Estimated by a model fitted to DFT

{"compound": "TaC(100)/Ba2ZnN2(001) interface", "method": "surrogate r²SCAN+rVV10", "remark": "this method failed a lab check: work of separation", "work of separation [J/m²]": 1.07}